Neural-network predictions for real and hypothetical materials:

ML-r²SCAN run on La6NiGe2 [P-62m] finished: ΘD = 181 K
ML-r2SCAN+rVV10 run on Hf3Bi2TeS [Pmm2, No. 25] finished: ΘD = 222 K
ML-r²SCAN run on Cu2ScSe3 [C2/m, No. 12] finished: ΘD = 238 K
ML-r²SCAN run on Ti3GeAl2 [P6_3/mmc, No. 194] finished: ΘD = 537 K